Learned estimates of DFT results for possibly hypothetical materials (not simulated directly).

[ML-DFT (r2SCAN)] Ba2Au6TiSn (C2/m): highest plasma frequency = 3.09 eV
[ML-DFT (r2SCAN)] Sb2NiGaC (P4/mmm): highest plasma frequency = 5.58 eV
[ML-DFT (r2SCAN)] TaNiAgPtAu6 (P4mm): highest plasma frequency = 4.75 eV
[ML-DFT (r2SCAN)] MnNi3Ge4 (C2/m): highest plasma frequency = 4.39 eV
[ML-DFT (r2SCAN)] Mn6CoIr (Cmmm): highest plasma frequency = 3.53 eV
[ML-DFT (r2SCAN)] Ca2NiB10 (Pbam): highest plasma frequency = 1.56 eV
[ML-DFT (r2SCAN)] Sr2PdSn3 (Fmmm): highest plasma frequency = 3.52 eV
[ML-DFT (r2SCAN)] Ca2Pt3CuSb4 (P-4m2): highest plasma frequency = 4.33 eV
[ML-DFT (r2SCAN)] ScNi12Ti3 (P4/mmm): highest plasma frequency = 2.65 eV
[ML-DFT (r2SCAN)] Cr2ZnC (R-3m): highest plasma frequency = 2.84 eV
[ML-DFT (r2SCAN)] Mg3Rh2Sn (P4/mmm): highest plasma frequency = 6.18 eV
[ML-DFT (r2SCAN)] Ni4PdSb5 (P4/mmm): highest plasma frequency = 6.14 eV
[ML-DFT (r2SCAN)] ScPdB (Cmcm): highest plasma frequency = 5.99 eV
[ML-DFT (r2SCAN)] Li3Mg3Sc6Zn20Ni5 (Amm2): highest plasma frequency = 4.39 eV
[ML-DFT (r2SCAN)] Hf2FeB2 (P4/mbm): highest plasma frequency = 3.49 eV
[ML-DFT (r2SCAN)] Ag2SeF (P2/m): highest plasma frequency = 4.45 eV